Surrogate-model predictions for possibly hypothetical materials (not simulated directly).

[ML-hybrid DFT (HSE06)] Ta3SeI4Br3 (P6_3mc, hexagonal): estimated bandgap = 1.51 eV
[ML-DFT (r2SCAN)] HfO2 covered by largely disordered NiSr (remark: a learned potential made the glass; this method failed a lab check): gate electrode EWF = 3.35 eV
[ML-r2SCAN+rVV10] monolayer WS2 on Mg(10-10): rigid work of separation = 0.50 J/m^2
[ML-DFT (r2SCAN)] Y6Ge4O17 (P2/c, monoclinic): high-frequency dielectric constant = 3.43
[ML-hybrid DFT (HSE06)] K3CoO3 (P2_13, cubic): estimated bandgap = 3.84 eV
[ML-DFT (r2SCAN)] TlNdAg2S3 (Pnma, orthorhombic): me* = 0.63 m_0
[ML-r2SCAN+rVV10] C10H16P4Ru3 (P21): mh* = 11.0 m_0
[ML-DFT (r2SCAN)] Bi2CuBeAl3Si2 (Imm2, orthorhombic): ΔEf = 0.07 eV atom⁻¹
[ML-DFT (r2SCAN)] Hf13MnSi6B4 (C2/m), (31-1) surface: E_vac − EF = 4.03 eV
[ML-DFT (r2SCAN)] ZrO2 covered by largely disordered PtY (remark: a learned potential made the glass): unrelaxed work of adhesion = 4.14 J/m^2
[ML-hybrid DFT (HSE06)] Bi2Cu2O2SeS (P1, triclinic): estimated bandgap = 1.29 eV
[ML-r2SCAN+rVV10] TiO2–Nb2O5 glass (93 mol% TiO2, 7 mol% Nb2O5) (remark: a learned potential made the glass): per-atom formation energy = -3.22 eV atom⁻¹
[ML-r2SCAN+rVV10] amorphous Ta53Bi16Pb17Sr14 oxide (remark: a learned potential made the glass): per-atom formation energy = -2.68 eV atom⁻¹
[ML-r2SCAN on a learned potential's paths] Al35GaSi7 (R-3m, rhombohedral), vacancy-mediated aluminum self-diffusion, path: the easiest: diffusion barrier = 0.60 eV
[ML-r2SCAN+rVV10] amorphous Zr55Al28Hf17 oxide (remark: a learned potential made the glass): tensile modulus = 145 GPa
[ML-HSE06 + spin-orbit coupling] ZnSe0.625Te0.375/MgSe on InP(001) (remark: this method failed a lab check): conduction band discontinuity ΔEc (positive if higher in the second layer) = 0.29 eV
[ML-HSE06 + spin-orbit coupling] Si0.15625Ge0.71875Sn0.125/Ge on GaAs(110) (remark: this method failed a lab check): conduction band discontinuity ΔEc (positive if higher in the second layer) = 0.11 eV
[ML-r2SCAN+rVV10 with HSE06 band edges] NbPd3(101) [I4/mmm]/Sb2Te3(0001) [R-3m] stack (remark: this method failed a lab check): n-type Schottky barrier height = -0.13 eV
[ML-DFT (r2SCAN)] GaRuO3 (P6_322, hexagonal): estimated bandgap = 0.03 eV
[ML-DFT (r2SCAN)] Ge4As5Au16Se15 (P31m, trigonal), neutral V_Au defect, Au-rich growth conditions: formation energy E_f = 0.33 eV
[ML-r2SCAN+rVV10] SiO2–GeO2–Al2O3 glass (50.3 mol% SiO2, 35.4 mol% GeO2, 14.3 mol% Al2O3) (remark: a learned potential made the glass): tensile modulus = 65 GPa
[ML-DFT (r2SCAN)] tristrontium aluminate (Cm, monoclinic): me* = 0.48 m_0
[ML-r2SCAN+rVV10] CdMgHg2 (I-42d, tetragonal), (102) surface plane: surface energy per unit area = 0.63 J/m^2
[ML-DFT (r2SCAN)] Be3Cu8Pt2 (Pmmn, orthorhombic): B0 = 172 GPa